Within ML-DFT-r2SCAN, the Cu–Y antisite pair in CuYOS [P4/nmm] (charge: 0) is found to have an E_f (close antisite pair) of 5.33 eV.

Within ML-DFT-r2SCAN, the Ge–Si antisite pair in Zn₂GeSiP₄ [I4̄] (charge: 0) is found to have an E_f (close antisite pair) of 0.04 eV.

The Ag–In antisite pair in AISe [I4̄2d] (charge: 0) was studied in ML-DFT-r2SCAN, where its E_f (close antisite pair) equals 1.05 eV.

Within ML-r²SCAN+rVV10, Ra and Sb on each other's sites in Ra3Sb2WSO3 [P-1] (charge: 0) is found to have an E_f (close antisite pair) of 4.17 eV.

Within ML-r²SCAN+U, the Mg–Ni antisite pair in NiMg₆O₈ [Fm3̄m] (charge: 0) is found to have an E_f (close antisite pair) of 2.78 eV.

Within ML-DFT-r2SCAN, the Ir–Cr antisite pair in Ir₂CoCr [Pmmn] (charge: 0) is found to have an E_f (close antisite pair) of 0.66 eV.

Within ML-r²SCAN+rVV10, the Ca–In antisite pair in In₂Ca₃P₄ [C2/c] (charge: 0) is found to have an E_f (close antisite pair) of 2.06 eV.

Within ML-DFT-r2SCAN, the Ge–Zn antisite pair in Zn₂GeRh₅B₂ [P4/mbm] (charge: 0) is found to have an E_f (close antisite pair) of 1.11 eV.

Within ML-DFT-r2SCAN, the Ac–Tb antisite pair in Yb₂Tb₄Ac₂SeO₆ [P1] (charge: 0) is found to have an E_f (close antisite pair) of -0.13 eV.

Rb and W on each other's sites in RbNbW2O9 [Cmm2] (charge: 0) was studied in ML-DFT-r2SCAN, where its E_f (close antisite pair) equals 5.78 eV.

C and S on each other's sites in Ta4AlC2S [P-6m2] (charge: 0) was studied in ML-r²SCAN+rVV10, where its E_f (close antisite pair) equals 2.23 eV.

Within ML-DFT-r2SCAN, the Sr–Zr antisite pair in ZrSr₂N₂ [Immm] (charge: 0) is found to have an E_f (close antisite pair) of 2.30 eV.

The B–Ti antisite pair in Ti₂B [Fddd] (charge: 0) was studied in ML-DFT-r2SCAN, where its E_f (close antisite pair) equals 5.30 eV.

The Mn–Si antisite pair in Mn₂ScSiN [Cmcm] (charge: 0) was studied in ML-DFT-r2SCAN, where its E_f (close antisite pair) equals 2.32 eV.

Within ML-DFT-r2SCAN, Ca and Mg on each other's sites in CaMgGe [P4/nmm] (charge: 0) is found to have an E_f (close antisite pair) of 1.83 eV.

Te and Cu on each other's sites in Ca2Cu3TeS3 [Cmcm] (charge: 0) was studied in ML-DFT-r2SCAN, where its E_f (close antisite pair) equals 2.52 eV.

Within ML-DFT-r2SCAN, the Sn–Sb antisite pair in SnSrSb₂ [I4/mcm] (charge: 0) is found to have an E_f (close antisite pair) of 1.00 eV.

Within ML-DFT-r2SCAN, the Ag–V antisite pair in V₂AgMg₃ [P4/mmm] (charge: 0) is found to have an E_f (close antisite pair) of 0.55 eV.

Within ML-DFT-r2SCAN, the Rh–Te antisite pair in Rh₂CeTe₂ [P4/nmm] (charge: 0) is found to have an E_f (close antisite pair) of 2.67 eV.

Within ML-r²SCAN+rVV10, the F–S antisite pair in Ru₃S₅F₂ [Pca2₁] (charge: 0) is found to have an E_f (close antisite pair) of 2.01 eV.

Co and Ga on each other's sites in SrGaCoSe4 [P4/nbm] (charge: 0) was studied in ML-r²SCAN+rVV10, where its E_f (close antisite pair) equals 0.73 eV.

Within ML-DFT-r2SCAN, the In–Rh antisite pair in In₂Rh₃Mn [Cmmm] (charge: 0) is found to have an E_f (close antisite pair) of 1.86 eV.

Mo and Mg on each other's sites in MoMg2 [P6222] (charge: 0) was studied in ML-DFT-r2SCAN, where its E_f (close antisite pair) equals 1.43 eV.

The V–Ir antisite pair in IrNi₆V [Amm2] (charge: 0) was studied in ML-DFT-r2SCAN, where its E_f (close antisite pair) equals 0.09 eV.

Within ML-DFT-r2SCAN, Fe and Zn on each other's sites in FeZnPdF6 [P-31c] (charge: 0) is found to have an E_f (close antisite pair) of 0.26 eV.

The Mo–Nb antisite pair in MoNb₁₂O₃₃ [C2] (charge: 0) was studied in ML-DFT-r2SCAN, where its E_f (close antisite pair) equals 0.34 eV.

Within ML-DFT-r2SCAN, the Ge–Rb antisite pair in Hf₂Rb₄GeB₆O₁₇ [R3] (charge: 0) is found to have an E_f (close antisite pair) of 4.05 eV.

Within ML-DFT-r2SCAN, the Ga–Si antisite pair in GaIrSi [P2₁/m] (charge: 0) is found to have an E_f (close antisite pair) of 0.02 eV.

Within ML-DFT-r2SCAN, the Mg–Sc antisite pair in Sc₂Mg [Pnma] (charge: 0) is found to have an E_f (close antisite pair) of 0.34 eV.

The As–S antisite pair in Al₄As₆S₁₈ [C2] (charge: 0) was studied in ML-r²SCAN+rVV10, where its E_f (close antisite pair) equals 2.05 eV.

Within ML-DFT-r2SCAN, Ca and La on each other's sites in Ca2La13 [P-1] (charge: 0) is found to have an E_f (close antisite pair) of -0.24 eV.

Within ML-r²SCAN+rVV10, C and N on each other's sites in CH7GaN9 [C2/c] (charge: 0) is found to have an E_f (close antisite pair) of 0.27 eV.